Q: What does ML-hybrid DFT (HSE06) give for ordered Cs0.5Rb1.5Se (Pmc21, #26)?
A: The high-frequency dielectric constant ε∞ is 3.48.

Q: What does ML-r²SCAN+rVV10 give for amorphous Si48Co47Ga5 oxide (remark: a learned potential made the glass)?
A: The formation energy is -2.45 eV per atom.

Task: estimate the ML-DFT (r2SCAN) result for SiO2/HfO2 (amorphous, oxide dipole layer with P/Te = 50/50) (remark: a learned potential made the glass; this method failed a lab check; the HfO2 is largely crystalline).
Answer: threshold-voltage change (ΔVTH) -0.854 V

Task: estimate the ML-r²SCAN and r²SCAN+rVV10 result for AsSb3Se6 (P21/m, #11).
Answer: static dielectric constant κ 56.8

Task: estimate the ML-DFT (r2SCAN) result for Ge7Sc24SiSn4Te12 (C2/m, #12).
Answer: plasma frequency 1.50 eV

Task: estimate the ML-r²SCAN+rVV10 with HSE06 band edges result for the monoclinic YTaO4 (001)/orthorhombic Bi2Al4O9 (100) interface.
Answer: Ev(YTaO4) - Ev(Bi2Al4O9) -2.70 eV

Task: estimate the ML-r²SCAN+rVV10 result for an AlGaNa2S3Se(021) slab (Imm2, #44).
Answer: VBM depth below vacuum 5.55 eV

Task: estimate the ML-DFT (r2SCAN) result for amorphous W65H15N15O5 at 2.040 g/cm³ (remark: a learned potential made the glass).
Answer: static relative permittivity εr 16.4

Task: estimate the ML-HSE06 with spin–orbit coupling result for the Al0.75Ga0.25As0.5625Sb0.4375/InAlSb (In content 25%) heterojunction grown on GaP0.3125Sb0.6875(001) (remark: this method failed a lab check).
Answer: Ev(Al0.75Ga0.25As0.5625Sb0.4375) - Ev(In0.25Al0.75Sb) -0.59 eV

Q: What does ML-HSE06 with spin–orbit coupling give for GaP0.375Sb0.625/In0.8125Al0.1875P on GaAs0.8125Sb0.1875(001) (remark: this method failed a lab check)?
A: The Ev(GaP0.375Sb0.625) - Ev(In0.8125Al0.1875P) is 1.05 eV.

Q: What does ML-DFT (r2SCAN) give for Al5LiO8 (F-43m, #216)?
A: The effective mass of a hole (m*h) is 3.9 m0.

Q: What does an ML model of the study of adsorption in HSE06 (starting from r²SCAN's structures) give for the (11-20) surface of HfNi3Sb2 (P-3m1)?
A: The E_ads of OH (HSE06) is -1.42 eV.